Surrogate-model predictions for materials that may not exist.

TiMoPb2O6 (space group Im-3)
functional: ML-r²SCAN+U
E$_f$: -2.12 eV atom⁻¹

Cs2TlBr3 (space group C2/m)
functional: ML-r²SCAN+rVV10
E$_f$: -1.64 eV atom⁻¹

Co5Al4 (space group P63/mcm)
functional: ML-PBEsol
E$_f$: -0.41 eV atom⁻¹

Sc$_2$Ir$_5$B$_4$ (space group No. 69)
functional: ML-r2SCAN
E$_f$: -0.74 eV atom⁻¹

CaAg2Zn10 (space group Fmmm)
functional: ML-r2SCAN
E$_f$: -0.13 eV atom⁻¹

Zr$_4$NbC$_5$ (space group No. 12)
functional: ML-r2SCAN
E$_f$: -0.95 eV atom⁻¹

In$_8$Al$_7$SbP$_{16}$ (space group No. 160)
functional: ML-r²SCANh
E$_f$: -0.48 eV atom⁻¹

TlBa3In2Se3 (space group Pmma)
functional: ML-r2SCAN
E$_f$: -1.49 eV atom⁻¹

SrCd$_2$CoRuCl$_6$F$_6$ (space group No. 31)
functional: ML-r2SCAN
E$_f$: -2.04 eV atom⁻¹

BaAcZnCu3O6 (space group P1)
functional: ML-r²SCAN+U
E$_f$: -1.87 eV atom⁻¹

ZrReN2 (space group Pnma)
functional: ML-r2SCAN
E$_f$: -0.95 eV atom⁻¹

Rb(CH3)2Te (space group P-42m)
functional: ML-r²SCAN+rVV10
E$_f$: -0.25 eV atom⁻¹